Within an ML model of the study of adsorption in HSE06+D4 (starting from r2SCAN+rVV10's structures), AuHf₃N(131) surface (Cmmm, no. 65) is found to have an adsorption energy of H by HSE06+D4 of -1.29 eV. Within an ML model of the study of adsorption in HSE06+D4 (starting from r2SCAN's structures), the (01$\bar{1}$8) CeGdN$_{2}$ surface (#166) is found to have an adsorption energy of S by HSE06+D4 of -2.26 eV. Within ML-r2SCAN meta-GGA, the (211) LaRh$_{4}$Ba$_{2}$ surface (#136) is found to have an adsorption energy of H by r2SCAN of -0.90 eV. the (001) RhAg surface (#129) was studied in ML-RPBE, where its adsorption energy of H by RPBE equals 0.34 eV. the (11$\bar{2}$) LaNiAl$_{11}$ surface (#12) was studied in ML-RPBE, where its adsorption energy of C by RPBE equals 2.31 eV. Within ML-RPBE, the (100) surface of MnMo (P4/nmm) is found to have an adsorption energy of H by RPBE of -0.60 eV. the (001) TiYFeC$_{4}$ surface (#12) was studied in an ML model of the study of adsorption in HSE06+D4 (starting from r2SCAN's structures), where its adsorption energy of S by HSE06+D4 equals -1.97 eV. the (0001) μ-Ta$_{6}$Ni$_{7}$ surface was studied in an ML model of the study of adsorption in HSE06 (starting from r2SCAN's structures), where its adsorption energy of CO by HSE06 equals -2.39 eV. Within an ML model of the study of adsorption in HSE06 (starting from r2SCAN's structures), the (001) surface of Zn3Ru2Ge3 (Cmcm) is found to have an adsorption energy of CO by HSE06 of -1.32 eV. the (001) Ti$_{3}$Tc$_{2}$Tl surface (#123) was studied in ML-RPBE, where its adsorption energy of Cl by RPBE equals -2.19 eV. the (11$\bar{2}$0) K$_{3}$Np$_{3}$HfS$_{8}$ surface (#166) was studied in ML-RPBE, where its adsorption energy of N by RPBE equals 0.74 eV. Within ML-BEEF-vdW, on RPBE's structures, the (001) surface of Mn8Si (P1) is found to have an adsorption energy of H by BEEF-vdW of -0.51 eV. Within ML-r2SCAN meta-GGA, the (111) surface of Y2Al3Si (Pmm2) is found to have an adsorption energy of H2O by r2SCAN of -0.87 eV. the (021) hafnium silicate surface (#65) was studied in ML-RPBE, where its adsorption energy of N by RPBE equals 2.38 eV. the (101) BaYb$_{2}$Se$_{4}$ surface (#62) was studied in ML-RPBE, where its adsorption energy of N by RPBE equals 1.68 eV. the (10$\bar{1}$0) Ta$_{2}$NbFe$_{8}$Al surface (#156) was studied in ML-r2SCAN meta-GGA, where its adsorption energy of H by r2SCAN equals -0.94 eV. Within an ML model of the study of adsorption in HSE06+D4 (starting from r2SCAN+rVV10's structures), the (100) Mn$_{2}$Mo$_{4}$Al$_{3}$C$_{3}$ surface (#63) is found to have an adsorption energy of CO by HSE06+D4 of -1.82 eV. Within ML-RPBE, the (331) Li$_{2}$RhIn surface (#216) is found to have an adsorption energy of O by RPBE of -0.72 eV. Within ML-RPBE, the (100) La$_{4}$SiTe$_{3}$ surface (#139) is found to have an adsorption energy of H2O by RPBE of -0.43 eV. the (001) Ca$_{5}$Ti$_{2}$P$_{6}$Pd$_{10}$Pt$_{2}$ surface (#71) was studied in an ML model of the study of adsorption in HSE06+D4 (starting from r2SCAN's structures), where its adsorption energy of H by HSE06+D4 equals -0.47 eV. Within an ML model of the study of adsorption in HSE06 (starting from r2SCAN+rVV10's structures), the (100) surface of Ga3Al8BiO18 (P21/m) is found to have an adsorption energy of O by HSE06 of 3.56 eV. Within an ML model of the study of adsorption in HSE06+D4 (starting from r2SCAN+rVV10's structures), the (001) Y$_{3}$U$_{2}$Ru$_{4}$ surface (#12) is found to have an adsorption energy of S by HSE06+D4 of -3.25 eV. Within an ML model of the study of adsorption in HSE06 (starting from r2SCAN's structures), the (131) surface of La4PtO8 (C2/m) is found to have an adsorption energy of OH by HSE06 of 0.52 eV. the (001) CeThFe$_{4}$Cu$_{2}$Ir$_{4}$ surface (#99) was studied in ML-r2SCAN meta-GGA, where its adsorption energy of O by r2SCAN equals -2.00 eV. the (001) Zr$_{5}$Al$_{2}$SiN surface (#140) was studied in ML-RPBE, where its adsorption energy of CO by RPBE equals -2.38 eV. the (102) Mn$_{4}$FeC$_{2}$ surface (#5) was studied in ML-RPBE, where its adsorption energy of H by RPBE equals -0.52 eV. Within ML-RPBE, the (111) ZrBe$_{6}$Ni$_{21}$B$_{6}$C$_{3}$ surface (#225) is found to have an adsorption energy of OH by RPBE of -0.79 eV. Within ML-RPBE, the (110) surface of InSn7As2 (P1) is found to have an adsorption energy of H by RPBE of 0.09 eV. Within an ML model of the study of adsorption in HSE06+D4 (starting from r2SCAN's structures), the (10$\bar{1}$10) MgTi$_{4}$C$_{2}$Bi$_{3}$ surface (#166) is found to have an adsorption energy of Cl by HSE06+D4 of -2.02 eV. the (110) YZn$_{4}$Ge$_{2}$ surface (#36) was studied in ML-r2SCAN meta-GGA, where its adsorption energy of CO by r2SCAN equals -0.84 eV. Within ML-RPBE, the (012) LiMgVO$_{4}$ surface (#62) is found to have an adsorption energy of N by RPBE of 2.63 eV. the (101) YSc$_{2}$Sb surface (#63) was studied in ML-RPBE, where its adsorption energy of CO by RPBE equals -2.91 eV.